Approximate values from a learned model for possibly hypothetical materials (not calculations)

With ML-r2SCAN with HSE06 band edges, we obtain for a MgRh/GaAs(110) Schottky contact (remark: this method failed a lab check) a Schottky barrier Φ_n of 0.68 eV.
Calculations on an yttrium atom occupying a barium lattice site in cubic baria in Fm-3m, #225 (growth conditions giving the lowest defect formation energy) with ML-r2SCAN with HSE06 band edges (remark: further charges may be stable) yield a formation energy (E_F = E_g/2) of -1.46 eV.
Calculations on P on Hg's site in Cu6Hg3Ge13P18 in P4/mmm with ML-DD-RSH-CAM (remark: further charges may be stable) yield a (−/0) level relative to the valence band maximum of 0.77 eV.
Calculations on monoclinic C2Ca5N6 in C2/m, #12 with ML-r2SCAN yield an effective mass of holes of 1.60 m_0.
With ML-r2SCAN+rVV10, we obtain for 1L-PtTe2/1T-TaS2 an unrelaxed work of adhesion of 0.32 J m⁻².
Calculations on orthorhombic Zr2TiIr3Zn3 intermetallic in Cmcm, #63 with ML-r2SCAN yield a predicted band gap E_g of 0.00 eV.
Calculations on a-Al-Mg-Ti-O (cation ratio Al:Mg:Ti = 76:15:9) with ML-r2SCAN (remark: a learned potential made the glass) yield a static k value of 9.8.
With ML-r2SCAN+rVV10, we obtain for monolayer ZrSe2 on TaN(100) an unrelaxed work of adhesion of 1.69 J m⁻².
Calculations on the (110) surface of BeGeP2 in I-42d (from the bulk band edges) with ML-HSE06 yield an IP of 5.81 eV.
Calculations on amorphous Si71Al15Sr14 oxide with ML-r2SCAN (remark: a learned potential made the glass) yield a static k value of 5.68.
Calculations on monoclinic NO6Ta3 in Cc, #9 with ML-HSE06 yield a predicted band gap E_g of 3.40 eV.
Calculations on amorphous Si54Se32Zn14 oxide with ML-r2SCAN (remark: a learned potential made the glass) yield a static k value of 5.66.
With ML-r2SCAN with HSE06 band edges, we obtain for a NbB/GaN(0001) Schottky contact (remark: this method failed a lab check) a Schottky barrier Φ_n of 1.01 eV.
With ML-r2SCAN+rVV10, we obtain for 1L-Sb2Te3/Mo(111) an unrelaxed work of adhesion of 3.24 J m⁻².
Calculations on monoclinic B2O7TiV in Cm, #8 with ML-r2SCAN+U yield an effective mass of holes of 6.5 m_0.
With ML-r2SCAN+rVV10, we obtain for 1L-WSi2N4/CuZn(110) an unrelaxed work of adhesion of 0.36 J m⁻².
With ML-r2SCAN, we obtain for monoclinic BF3Gd2O3 in P2_1/c, #14 a formation enthalpy of -3.69 eV atom⁻¹.
Calculations on rhombohedral CCaN2Zn4 in R-3m, #166 with ML-HSE06 yield a predicted band gap E_g of 0.55 eV.
With ML-r2SCAN, we obtain for triclinic zinc gallium oxide Zn3Ga4O9 in P-1, #2 an effective mass of holes of 3.7 m_0.
Calculations on a-Zr19.4Sr14.2Al7.3La2.2O36.4N20.5 with ML-r2SCAN+rVV10 (remark: a learned potential made the glass) yield an E of 93 GPa.
With ML-r2SCAN+rVV10, we obtain for an orthorhombic Na2S2Se(111) slab in Cmc2_1, #36 a surface formation energy of 0.40 J m⁻².
With ML-G0W0 with spin-orbit coupling, we obtain for orthorhombic GaO12P3Sc2 in C222, #21 a predicted band gap E_g of 7.76 eV.
Calculations on the titanium–lithium anti-site defect pair in trigonal lithium titanium nitride Li2Ti3N4 in P31m, #157 (charge: 0) with ML-r2SCAN yield a total energy change on exchanging the positions of two nearby atoms of 1.16 eV.
Calculations on cubic NaCl(100)/tetragonal ZnGa2Se4(100) with ML-r2SCAN+rVV10 (remark: this method failed a lab check) yield an ideal work of separation of 0.14 J m⁻².